Lu2CuO4 in I4/mmm | ML-r²SCAN | linear pressure coefficient of E_g: 4 meV/GPa
Bi₂Al₄S₉ in P2₁/m, neutral S vacancy defect, S-rich regime | ML-r2SCAN+rVV10 | ΔE_f without atomic relaxation: 3.21 eV
Sr₂CrTiO₅ in Cc | ML-r2SCAN+U | m_e* (DOS): 2.29 m_0
Sc₂CuAl₂ in C2/m | ML-r²SCAN | v_m: 4.00 km/s